# Properties predicted by machine learning

- ordered Cs₀.₇₅Rb₀.₂₅Hf₁.₅Zr₀.₅N₃ (No. 29): ML-r²SCANh predicted minimum direct energy gap 2.45 eV